* amorphous calcium titanium yttrium oxide (Ca0.56Ti0.4Y0.04O1.42): ML-r2SCAN with HSE06's shift (remark: a learned potential made the glass; this method failed a lab check) estimated optical gap E_opt from Tauc extrapolation 4.72 eV
* HfScY2La3BaO12 in P2_1, (114) surface: ML-DFT-r2SCAN surface energy 1.21 J/m2
* barium strontium calcium oxide (BaSr23Ca8O32) in P4/mmm, (110) surface, from the bulk band edges: ML-DFT-HSE06 E_vac − E_VBM 4.35 eV
* lead metastannate/potassium niobate on a (001) BiLuO3 substrate: an ML model of a dielectric-dependent hybrid + SOC (remark: this method failed a lab check) VBM of PbSnO3 relative to KNbO3 0.21 eV
* thorium phosphide (ThP4) in P4/mbm: ML-DFT-PBEsol room-temperature resistivity 43.2 uOhm cm
* β-Al0.5In0.5GaO3/β-(Al0.75Ga0.25)2O3 on a (010) β-Ga2O3 substrate: an ML model of a dielectric-dependent hybrid + SOC (remark: this method failed a lab check) CBM of β-Al1.5Ga0.5O3 relative to β-Al0.5In0.5GaO3 1.58 eV
* amorphous Al52Ta21Y14Si13 oxide: an ML model of a learned potential specific mass 4.46 g/cm^3
* amorphous Ge38Al31Sb31 oxide: ML-DFT-r2SCAN (remark: a learned potential made the glass) static k value 9.5
* intermetallic Nd3Ti2VRu3 in R-3m: ML-DFT-r2SCAN (remark: 4f levels left out) estimated electronic band gap 0.00 eV
* InSbS in P2_1/c, chlorine replacing sulfur, in the growth regime where the defect forms most readily: ML-r2SCAN with HSE06 band edges (remark: further charges may be stable) formation energy (EF = Eg/2) 0.59 eV
* SnVNb2MnSe12 in Amm2: ML-r2SCAN+rVV10 estimated electronic band gap 0.00 eV
* BaIr2As2 in I4/mmm, neutral Ir vacancy, Ir-rich: ML-DFT-r2SCAN defect formation energy 0.60 eV
* Sn on O-terminated diamond(111): ML-DFT-r2SCAN interfacial energy per unit area (γ_int) -2.42 J/m2
* LiCaAsO4·6H2O in Pmn2_1: ML-r2SCAN+rVV10 effective mass of holes 17.9 m0
* intermetallic Mo5Pa2 in I4/mmm, (100) surface: ML-DFT-r2SCAN surface energy 2.43 J/m2
* hexagonal lanthanum(0001) contact to SrBi2O4(100): ML-r2SCAN+rVV10 with HSE06 band edges (remark: this method failed a lab check) electron barrier height 0.28 eV